A fitted model's guesses

ML-r²SCAN run on Ti2GeSb3 (space group Pmmn) finished: electron-phonon resistivity at 300 K = 43.7 μΩ cm
ML-r²SCAN run on SrIr2Al2 (space group I4/mmm) finished: electron-phonon resistivity at 300 K = 19.1 μΩ cm
ML-r²SCAN run on Rh3InZn2 (space group Cm) finished: electron-phonon resistivity at 300 K = 7.6 μΩ cm
ML-GGA-PBEsol run on VPt2 (space group Immm) finished: electron-phonon resistivity at 300 K = 17.7 μΩ cm
ML-r²SCAN run on Hf3ON (space group No. 12) finished: electron-phonon resistivity at 300 K = 60 μΩ cm
ML-r²SCAN run on Sn9Zn7Ta9Ca7C6 (space group No. 200) finished: electron-phonon resistivity at 300 K = 99 μΩ cm
ML-r²SCAN run on CuLi2As (space group No. 194) finished: electron-phonon resistivity at 300 K = 37.6 μΩ cm
ML-r²SCAN run on CaAu4Cd2 (space group I4/mmm) finished: electron-phonon resistivity at 300 K = 12.6 μΩ cm
ML-r²SCAN run on Ca2CoAs2PdPt2Au (space group No. 187) finished: electron-phonon resistivity at 300 K = 41.4 μΩ cm
ML-r²SCAN run on Sc4OsGa3 (space group P4/mmm) finished: electron-phonon resistivity at 300 K = 23.6 μΩ cm
ML-r²SCAN run on Ga4Pd5Sm (space group No. 65) finished: electron-phonon resistivity at 300 K = 26.7 μΩ cm
ML-PBEsol+SOC run on PtNb2C (space group No. 194) finished: electron-phonon resistivity at 300 K = 34.3 μΩ cm
ML-r²SCAN run on SnPd2Ge (space group No. 14) finished: electron-phonon resistivity at 300 K = 18.6 μΩ cm
ML-r²SCAN run on BaGa2In2 (space group P1) finished: electron-phonon resistivity at 300 K = 37.3 μΩ cm
ML-r²SCAN run on CoCrAs (space group No. 189) finished: electron-phonon resistivity at 300 K = 83 μΩ cm
ML-r²SCAN run on Sc3NiSi2Au3 (space group No. 160) finished: electron-phonon resistivity at 300 K = 51 μΩ cm
ML-r²SCAN run on GaInSr3 (space group No. 221) finished: electron-phonon resistivity at 300 K = 70 μΩ cm
ML-r²SCAN run on YFe3Ge2 (space group F-43m) finished: electron-phonon resistivity at 300 K = 94 μΩ cm
ML-r²SCAN run on TiPtO2 (space group R-3m) finished: electron-phonon resistivity at 300 K = 12.2 μΩ cm
ML-r²SCAN run on Ba3B4 (space group No. 71) finished: electron-phonon resistivity at 300 K = 60 μΩ cm
ML-r²SCAN run on MgPdAu6 (space group P-6m2) finished: electron-phonon resistivity at 300 K = 5.9 μΩ cm
ML-r²SCAN run on Sb5AsIr8Pt9 (space group No. 12) finished: electron-phonon resistivity at 300 K = 46 μΩ cm
ML-r²SCAN run on TiLa2N3 (space group No. 15) finished: electron-phonon resistivity at 300 K = 100 μΩ cm
ML-r²SCAN run on Ga7SrO9 (space group No. 123) finished: electron-phonon resistivity at 300 K = 36.5 μΩ cm